Estimated by a model fitted to DFT

Q: What does ML-predicted r2SCAN+rVV10 give for BaSnO3(100)/BaCeO3(010)?
A: The interface separation energy is 1.33 J/m².

Task: estimate the ML-predicted r2SCAN+rVV10 result for BaNb7O9(001)/BiCuS2(001) (remark: this method failed a lab check: work of separation).
Answer: interface separation energy 0.98 J/m²

Q: What does ML-predicted r2SCAN+rVV10 give for W2C(010)/RuAs2(001) (remark: this method failed a lab check: work of separation)?
A: The interface separation energy is 3.55 J/m².

Q: What does ML-predicted r2SCAN+rVV10 give for Ta2N(11-2-1)/PdTe2(0001)?
A: The interface separation energy is 2.16 J/m².